Surrogate-model predictions for known or invented materials (not simulated directly):

We ran ML-HSE06 + SOC on AlAs/In0.25Al0.125Ga0.625As0.875P0.125 on GaAs(001) and found that its predicted second layer's gap is 1.30 eV.

When the junction between In₀.₃₇₅Al₀.₆₂₅As₀.₆₂₅P₀.₃₇₅ and In₀.₃₁₂₅Al₀.₂₅Ga₀.₄₃₇₅As grown on Al₀.₈₁₂₅Ga₀.₁₈₇₅P(001) is calculated with ML-HSE06 + SOC, the predicted second layer's gap is 1.20 eV.

We ran ML-HSE06 + SOC on the junction between In₀.₂₅Al₀.₁₂₅Ga₀.₆₂₅As and ZnSe₁₋ₓTeₓ (x = 0.625) grown on InP(001) and found that its predicted second layer's gap is 1.84 eV.

We ran ML-HSE06 + SOC on the junction between GaAs₁₋ₓPₓ (x = 0.1875) and InₓAl₁₋ₓP (x = 0.25) grown on GaAs₀.₅P₀.₅(001) and found that its predicted second layer's gap is 2.21 eV.

When In0.0625Al0.9375As/Zn0.9375Mg0.0625S0.3125Se0.6875 on GaAs(110) is calculated with ML-HSE06 + SOC, the predicted second layer's gap is 2.46 eV.

When the junction between InAs and AlP₁₋ₓSbₓ (x = 0.6875) grown on In₀.₂₅Al₀.₇₅Sb(001) is calculated with ML-HSE06 + SOC, the predicted second layer's gap is 0.78 eV.

When the junction between In₀.₂₅Al₀.₆₈₇₅Ga₀.₀₆₂₅As₀.₄₃₇₅P₀.₅₆₂₅ and Al₀.₂₅Ga₀.₇₅As₀.₆₂₅Sb₀.₃₇₅ grown on GaAs(110) is calculated with ML-HSE06 + SOC, the predicted second layer's gap is 1.07 eV.

We ran ML-HSE06 + SOC on In0.1875Al0.8125As/Al0.4375Ga0.5625As on In0.25Ga0.75P(001) and found that its predicted second layer's gap is 1.83 eV.

When In0.8125Ga0.1875As0.3125P0.6875/Al0.8125Ga0.1875As0.125Sb0.875 on In0.5625Al0.4375As(001) is calculated with ML-HSE06 + SOC, the predicted second layer's gap is 1.16 eV.

When the junction between GaAs₁₋ₓPₓ (x = 0.25) and AlₓGa₁₋ₓAs (x = 0.1875) grown on GaAs(001) is calculated with ML-HSE06 + SOC, the predicted second layer's gap is 1.52 eV.

When the junction between In₀.₁₈₇₅Al₀.₄₃₇₅Ga₀.₃₇₅As and In₀.₈₁₂₅Ga₀.₁₈₇₅As₀.₇₅P₀.₂₅ grown on AlAs₀.₃₇₅Sb₀.₆₂₅(001) is calculated with ML-HSE06 + SOC, the predicted second layer's gap is 0.589 eV.

We ran ML-HSE06 + SOC on the junction between In₀.₇₅Ga₀.₂₅As₀.₈₁₂₅P₀.₁₈₇₅ and In₀.₁₈₇₅Ga₀.₈₁₂₅As₀.₁₂₅Sb₀.₈₇₅ grown on InAs(110) and found that its predicted second layer's gap is 0.379 eV.

We ran ML-HSE06 + SOC on the junction between GaN and In₀.₁₈₇₅Al₀.₁₂₅Ga₀.₆₈₇₅N grown on GaN(0001) and found that its predicted second layer's gap is 2.73 eV.

We ran ML-HSE06 + SOC on the junction between AlAs₁₋ₓSbₓ (x = 0.3125) and AlAs₁₋ₓSbₓ (x = 0.375) grown on InP(001) and found that its predicted second layer's gap is 1.52 eV.

We ran ML-HSE06 + SOC on the junction between In₀.₃₁₂₅Al₀.₆₈₇₅As₀.₁₈₇₅P₀.₈₁₂₅ and In₀.₅Al₀.₃₇₅Ga₀.₁₂₅As grown on AlAs(001) and found that its predicted second layer's gap is 1.29 eV.

When the junction between AlAs₁₋ₓPₓ (x = 0.4375) and Si₁₋ₓGeₓ (x = 0.6875) grown on GaAs(001) is calculated with ML-HSE06 + SOC, the predicted second layer's gap is 0.92 eV.

When the junction between Si₁₋ₓGeₓ (x = 0.71875) and ZnS₁₋ₓTeₓ (x = 0.3125) grown on Ge(110) is calculated with ML-HSE06 + SOC, the predicted second layer's gap is 1.96 eV.

When the junction between InₓGa₁₋ₓP (x = 0.625) and In₀.₀₆₂₅Al₀.₉₃₇₅As₀.₆₂₅Sb₀.₃₇₅ grown on Al₀.₆₂₅Ga₀.₃₇₅As(001) is calculated with ML-HSE06 + SOC, the predicted second layer's gap is 1.21 eV.

We ran ML-HSE06 + SOC on the junction between InP and InₓGa₁₋ₓP (x = 0.625) grown on GaAs(001) and found that its predicted second layer's gap is 1.74 eV.

When the junction between Cd₀.₅₆₂₅Mg₀.₄₃₇₅Se₀.₇₅Te₀.₂₅ and Zn₀.₈₁₂₅Mg₀.₁₈₇₅S₀.₃₇₅Te₀.₆₂₅ grown on CdS₀.₅Se₀.₅(001) is calculated with ML-HSE06 + SOC, the predicted second layer's gap is 1.93 eV.

When In0.875Ga0.125As/In0.1875Al0.8125As on GaAs(001) is calculated with ML-HSE06 + SOC, the predicted second layer's gap is 1.84 eV.

When the junction between InₓGa₁₋ₓAs (x = 0.75) and In₀.₅Al₀.₁₂₅Ga₀.₃₇₅As grown on In₀.₇₅Al₀.₂₅As(001) is calculated with ML-HSE06 + SOC, the predicted second layer's gap is 0.65 eV.

When the junction between AlₓGa₁₋ₓAs (x = 0.375) and Al₀.₆₂₅Ga₀.₃₇₅As₀.₅Sb₀.₅ grown on InP(001) is calculated with ML-HSE06 + SOC, the predicted second layer's gap is 1.54 eV.

We ran ML-HSE06 + SOC on In0.5Al0.5As0.1875P0.8125/In0.1875Al0.8125As0.1875Sb0.8125 on GaSb(001) and found that its predicted second layer's gap is 1.43 eV.

When the junction between Al₀.₂₅Ga₀.₇₅As₀.₀₆₂₅Sb₀.₉₃₇₅ and AlₓGa₁₋ₓSb (x = 0.1875) grown on In₀.₆₂₅Al₀.₃₇₅As(110) is calculated with ML-HSE06 + SOC, the predicted second layer's gap is 0.72 eV.

We ran ML-HSE06 + SOC on In0.1875Ga0.8125As0.375P0.625/In0.125Ga0.875P on InP(001) and found that its predicted second layer's gap is 0.96 eV.

We ran ML-HSE06 + SOC on the junction between In₀.₃₇₅Al₀.₆₂₅As₀.₁₂₅P₀.₈₇₅ and MgS₀.₂₅Se₀.₅₆₂₅Te₀.₁₈₇₅ grown on Cd₀.₉₃₇₅Mg₀.₀₆₂₅S(110) and found that its predicted second layer's gap is 3.02 eV.

When the junction between AlₓGa₁₋ₓAs (x = 0.0625) and InₓAl₁₋ₓAs (x = 0.375) grown on InAs(001) is calculated with ML-HSE06 + SOC, the predicted second layer's gap is 1.17 eV.

When the junction between In₀.₁₈₇₅Al₀.₀₆₂₅Ga₀.₇₅Sb and AlₓGa₁₋ₓSb (x = 0.8125) grown on In₀.₁₂₅Al₀.₈₇₅Sb(001) is calculated with ML-HSE06 + SOC, the predicted second layer's gap is 1.36 eV.

We ran ML-HSE06 + SOC on the junction between In₀.₆₂₅Al₀.₂₅Ga₀.₁₂₅As and InₓGa₁₋ₓSb (x = 0.3125) grown on InP(110) and found that its predicted second layer's gap is 0.329 eV.

We ran ML-HSE06 + SOC on the junction between InₓGa₁₋ₓP (x = 0.5625) and Al₀.₂₅Ga₀.₇₅As₀.₈₇₅P₀.₁₂₅ grown on GaAs(001) and found that its predicted second layer's gap is 1.73 eV.

When the junction between InₓGa₁₋ₓAs (x = 0.4375) and Al₀.₆₂₅Ga₀.₃₇₅As₀.₅Sb₀.₅ grown on InP(001) is calculated with ML-HSE06 + SOC, the predicted second layer's gap is 1.54 eV.